To the reader: each result here is what a machine-learned model estimates the named functional would give, not a calculation or measurement. Some random noise has been added.

The ML-estimated HSE06 number for the pair binding energy (neutral charge states, negative if unbound) of SiGe with Sr on the Si sublattice sitting right next to S at a site normally held by Ge is 2.97 eV.
[ML-estimated HSE06] The pairing energy (isolated neutral defects minus neutral pair, positive if bound) for the Se_S substitutional defect next to the F_S substitutional defect in zinc-blende ZnS is 0.7 eV.
If ML-estimated HSE06 is used for the nearest-neighbour configuration of the Ti-on-Hf substitution and an empty Hf lattice site in HfO2 (P21/c) (remark: all defects neutral), the resulting pairwise binding energy is 0.4 eV.
In the ML-estimated r2SCAN+rVV10 description of La(001) on anti-CdI2-type Nb2C(01-11) with Cl at 3/4 monolayer coverage between them (remark: this method has passed no lab check, and failed one on pairs that react), the relaxed work of separation (impurity left on the energetically preferred surface) is 1.5 J/m².
We consider Al occupying one Si site at the interface of Si(001) with an overlayer of amorphous Ta0.9Nb0.1O2.5 (remark: an idealized interface; a learned potential made the glass), for which the ML-estimated r2SCAN best-site segregation energy is about -1.0 eV.
The ML-estimated r2SCAN+rVV10 work of separation after relaxation for the Ag(001)/rutile-type MgF2(100) interface after the addition of Zr at an areal density of 11.9 nm^-2 (remark: this method failed a lab check: a work of adhesion's change between two substrates) is 1.02 J/m2.
